All values below are estimates from a machine-learned model of what the named method would give, not calculations or measurements. Some random noise has been added.

The surrogate HSE06 hybrid DFT E_bind (energy cost of separating the pair) for neutral defects for the Ru-Al pair (Ru_{Si}–Alᵢ) in zinc-blende SiGe (F4̄3m, ordered alloy structure) is 2.5 eV.
Surrogate HSE06 hybrid DFT total neutral-cluster binding energy for a single SiTe2V defect in diamond-cubic Ge (Fd-3m): about 4.7 eV.
For interstitial chromium added to a monovacancy with one B substituted in its first shell in diamond-cubic Ge (remark: all defects neutral), we find the surrogate HSE06 hybrid DFT incremental interstitial binding energy to be about 4.2 eV.
Modelling a single nickel interstitial attached to a vacancy whose nearest neighbours include three In in diamond cubic Si (Fd-3m) (remark: all defects neutral) with surrogate HSE06 hybrid DFT, one finds that the incremental interstitial binding energy is about 1.5 eV.
As for the Cl(Ge)–Cu(Ge) center in diamond-cubic germanium (Fd-3m), the complex binding energy (energy released on pairing) for neutral defects with surrogate HSE06 hybrid DFT comes out at 1.7 eV.
